Estimates from a network trained on simulations for materials that may not exist (not simulated directly)

Within ML-r2SCAN, B4Cl3CuOs5Sc4 in Cmmm, No. 65 is found to have an E_form of -0.88 eV per atom.
Within ML-r2SCAN with hybrid band edges, a-Hf0.6Pr0.4O1.31N0.33 on Si3Ge (remark: a learned potential made the glass; this method failed a lab check; 4f levels left out) is found to have a conduction band offset (barrier for electrons) of 1.63 eV.
Within ML-r2SCAN, Sr0.32Y0.31Ta0.2Si0.17O1.62 glass (remark: a learned potential made the glass) is found to have a predicted Eg (with band tails) of 4.11 eV.
Within ML-r2SCAN, glassy Zr0.4Y0.38W0.22 (remark: a learned potential made the glass) is found to have a mass density ρm of 7.34 g/cm³.
Within an ML model of the study of adsorption in HSE06 (starting from r2SCAN's structures), the schafarzikite-type MgO4Sb2 (110) surface is found to have an OH adsorption energy (HSE06) of 1.64 eV.
A dilute solid solution of gallium in Ti in P63/mmc, No. 194 was studied in ML-r2SCAN, where its E_sol relative to the pure solute element equals -1.15 eV.
Hf10Ir3Si3 in P-62m, No. 189 was studied in ML-r2SCAN, quasi-harmonic to first order, where its αV/3 at room temperature (r2SCAN) equals 7.6 10⁻⁶/K.
Within ML-r2SCAN, La0.72Si0.28O1.64 glass (remark: a learned potential made the glass) is found to have a formation energy per atom (ΔEf) of -3.47 eV per atom.
Within ML-r2SCAN, Ca2Mg2OP2 in I4/mmm, No. 139 is found to have a shear modulus G of 60 GPa.
Within ML-r2SCAN, Pd2Si2Sn in I4/mmm, No. 139 is found to have a predicted band gap of 0.00 eV.
Within ML-r2SCAN+rVV10, Ca5Hg3O8 in R-3m, No. 166 is found to have an incompressibility of 96 GPa.
Within ML-r2SCAN, crystalline TaTiRe2 deposited on a-HfO2 (remark: a learned potential made the glass; this method failed a lab check) is found to have an effective work function of the metal on the dielectric of 3.93 eV.
Within ML-HSE06 with spin–orbit coupling, the junction between In0.625Ga0.375As0.875P0.125 and InAsSb (25% Sb), coherently strained to (001)-oriented InAs0.9375P0.0625 (remark: this method failed a lab check) is found to have a CBO (InAs0.75Sb0.25 − In0.625Ga0.375As0.875P0.125) of -0.03 eV.
Tl(0001) on a HfN(001) substrate was studied in ML-r2SCAN+rVV10 (remark: this method failed a lab check), where its separation work equals 1.33 J/m².
O7SbTa2 in C2/c, No. 15 was studied in ML-r2SCAN+rVV10, where its effective mass of holes equals 4.1 m_0.
Within ML-r2SCAN with HSE06 band edges, Ag on N's site in Rb3N14 in P21/c (in the growth that favours it most) (remark: further charges may be stable) is found to have a formation energy for EF in the middle of the band gap of 2.05 eV.